Estimated by a model fitted to DFT

Crystal & Theory & Work of separation [J/m²] \\
\hline
tetragonal TiSb2 (112)/cubic Co2MnSi (110) junction & ML-r2SCAN+rVV10 & 2.47 \\
fcc Rh (111)/cubic HfRu (110) junction & ML-r2SCAN+rVV10 & 5.12 \\